Machine-learning estimates for known or invented materials (not simulated directly):

## Mg8NiPt2 [Immm]
ML-DFT (r2SCAN) results
cohesive energy with SOC: 3.0 eV/atom

## Sr2La3GaSn [P1]
ML-DFT (r2SCAN) results
cohesive energy with SOC: 3.5 eV/atom

## BaTaVS6 [P3]
ML-r2SCAN+rVV10 results
cohesive energy with SOC: 5.0 eV/atom

## Sc3Se3S [P-1]
ML-r2SCAN+rVV10 results
cohesive energy with SOC: 5.4 eV/atom

## Tl3BiCl6 [P42/m]
ML-r2SCAN+rVV10 results
cohesive energy with SOC: 2.6 eV/atom

## Sb$_3$Pd$_6$RhO$_6$ [C222$_1$, No. 20]
ML-DFT (r2SCAN) results
cohesive energy with SOC: 4.1 eV/atom

## Be$_{17}$V$_3$Co [I-42d, No. 122]
ML-DFT (r2SCAN) results
cohesive energy with SOC: 4.0 eV/atom

## LiBaGaF$_6$ [P312, No. 149]
ML-DFT (r2SCAN) results
cohesive energy with SOC: 4.7 eV/atom

## Ge$_4$O$_3$Se [R3m, No. 160]
ML-r2SCAN+rVV10 results
cohesive energy with SOC: 4.3 eV/atom

## SrSnSe [Cmcm, No. 63]
ML-r2SCAN+rVV10 results
cohesive energy with SOC: 3.9 eV/atom

## Ca$_2$Pt$_3$In [R-3m, No. 166]
ML-DFT (r2SCAN) results
cohesive energy with SOC: 4.6 eV/atom

## LaZnInSe3 [P212121]
ML-r2SCAN+rVV10 results
cohesive energy with SOC: 4.0 eV/atom

## Ra2MoNbO6 [Fm-3m]
ML-DFT (r2SCAN) results
cohesive energy with SOC: 6.1 eV/atom

## Fe$_2$IrCu$_9$ [P4/mmm, No. 123]
ML-DFT (r2SCAN) results
cohesive energy with SOC: 4.2 eV/atom

## Sr$_2$PbInF$_8$ [P-1, No. 2]
ML-DFT (r2SCAN) results
cohesive energy with SOC: 4.5 eV/atom

## V$_2$TeSe$_6$ [C2/m, No. 12]
ML-r2SCAN+rVV10 results
cohesive energy with SOC: 3.6 eV/atom

## Sr$_2$PbI$_6$ [P-42m, No. 111]
ML-r2SCAN+rVV10 results
cohesive energy with SOC: 2.9 eV/atom

## VRhPt2 [Amm2]
ML-DFT (r2SCAN) results
cohesive energy with SOC: 5.5 eV/atom

## Ta$_4$WIr$_5$ [P4/mmm, No. 123]
ML-DFT (r2SCAN) results
cohesive energy with SOC: 7.5 eV/atom

## Ag$_2$CdSiTe$_4$ [I-42m, No. 121]
ML-r2SCAN+rVV10 results
cohesive energy with SOC: 2.9 eV/atom

## Ba$_4$In$_6$Sb$_3$Pd$_4$ [F-43m, No. 216]
ML-DFT (r2SCAN) results
cohesive energy with SOC: 3.4 eV/atom

## SrMg$_5$ [P6/mmm, No. 191]
ML-DFT (r2SCAN) results
cohesive energy with SOC: 1.8 eV/atom

## Sr$_2$CuZrTe$_5$ [Cmc2$_1$, No. 36]
ML-r2SCAN+rVV10 results
cohesive energy with SOC: 4.0 eV/atom

## WMo$_2$Ga [Cmm2, No. 35]
ML-DFT (r2SCAN) results
cohesive energy with SOC: 5.5 eV/atom

## BaSrCu2Sn2 [P-3m1]
ML-r2SCAN+rVV10 results
cohesive energy with SOC: 3.6 eV/atom

## Y$_3$ScNBi$_2$ [Immm, No. 71]
ML-DFT (r2SCAN) results
cohesive energy with SOC: 4.6 eV/atom

## AgAu2SiSe4 [I222]
ML-r2SCAN+rVV10 results
cohesive energy with SOC: 3.5 eV/atom

## ScHfO$_4$ [P2/m, No. 10]
ML-r2SCAN+rVV10 results
cohesive energy with SOC: 7.1 eV/atom

## Rb$_2$CaUSe$_4$ [P1, No. 1]
ML-r2SCAN+rVV10 results
cohesive energy with SOC: 4.2 eV/atom

## AlNbGa [P4/nmm, No. 129]
ML-DFT (r2SCAN) results
cohesive energy with SOC: 4.5 eV/atom

## Ag$_6$PtSn [C2/m, No. 12]
ML-DFT (r2SCAN) results
cohesive energy with SOC: 3.2 eV/atom

## Pt$_4$Cu$_5$Zn [P4/m, No. 83]
ML-DFT (r2SCAN) results
cohesive energy with SOC: 4.4 eV/atom